1. In0.375Al0.1875Ga0.4375As–In0.4375Al0.375Ga0.1875As heterointerface grown on GaAs0.875P0.125(110): ML-HSE06 + SOC (remark: this method failed a lab check) conduction band offset ΔE_c (positive if lower in In0.375Al0.1875Ga0.4375As) 0.04 eV
2. V2Te2O9 in P21/c, no. 14, Mo_V defect: ML-r2SCAN with HSE06 band edges (remark: further charges may be stable) trap level E_t − E_v (+/0) 2.24 eV
3. Cu3NiTi8S16(11-20) surface in R3m, no. 160: ML-r²SCAN E_surf 0.68 J/m2
4. nickel containing dissolved sulfur at 800 kelvin: ML-r²SCAN grain-boundary segregation free energy ΔG_seg -1.20 eV
5. In0.375Al0.375Ga0.25As/In0.5Al0.125Ga0.375As on GaAs(001): ML-HSE06 + SOC (remark: this method failed a lab check) valence band offset ΔE_v (positive if lower in In0.5Al0.125Ga0.375As) -0.16 eV
6. MoSbAsSe2 in P3m1, no. 156: ML-HSE06+D3 ΔE_f -0.39 eV atom⁻¹
7. Pt(001) on Ti-ended Ti3AlC2(0001) (312 MAX structure): ML-r2SCAN+rVV10 (remark: this method failed a lab check) interfacial work of separation 6.35 J/m2
8. Y2MnInGaTc in P-62m, no. 189: ML-r²SCAN bulk modulus B_0 89 GPa
9. GdSi on GaN(0001): ML-r²SCAN interfacial energy 0.55 J/m2
10. amorphous Ti43Sr34La20Si3 oxide: ML-r²SCAN (remark: a learned potential made the glass) static relative permittivity 17.9
11. La2Ru3RhGa4 in P-4m2, no. 115: ML-r²SCAN plasma frequency 3.08 eV
12. MnRuBr6(130) surface in C2/m, no. 12: ML-r²SCAN E_surf 0.09 J/m2
13. amorphous La48Ta24Ti20Nb8 oxide: ML-r2SCAN+rVV10 (remark: a learned potential made the glass) gravimetric density 6.27 g/cm3
14. Pd2As in contact with c-BN(110): ML-r2SCAN with HSE06 band edges (remark: this method failed a lab check) Φ_Bn 2.82 eV
15. ReSnP in C2/m, #12, single Sn ↔ Re site swap, charge: 0: ML-r²SCAN energy cost of swapping two nearby atoms 3.80 eV
16. Li2HfI6(0001) surface in R-3, no. 148: ML-r2SCAN+D4 E_vac − E_VBM 6.56 eV
17. Ag4Ge4Mn in I4/mmm: ML-r²SCAN shear modulus μ 18.6 GPa
18. K2TaNb3O11 in P1: ML-HSE estimated VBM–CBM gap 3.89 eV
19. LaMnIn5 in P4/mmm, (102) surface: an ML model of the study of adsorption in HSE06+D4 (starting from r2SCAN+rVV10's structures) H adsorption energy (HSE06+D4) -0.19 eV
20. orthorhombic Ti3B4(001) on a vacancy-ordered double perovskite Cs2ZrCl6(100) substrate, fit 2: ML-r2SCAN+rVV10 (remark: this method failed a lab check) interfacial work of separation 0.19 J/m2
21. Ca3AcHfVO9(010) surface in P21/c, no. 14: ML-r²SCAN E_surf 0.98 J/m2
22. MgCdZn2S4 in I-42m, no. 121: ML-r2SCAN and r2SCAN+rVV10 static dielectric constant ε_0 8.0
23. bilayer As2S3 (group 2): ML-r2SCAN+rVV10 (remark: this method failed a lab check) work of adhesion 0.261 J/m2
24. Ba3SrTa2O9 in P-3m1, no. 164: ML-HSE estimated VBM–CBM gap 4.96 eV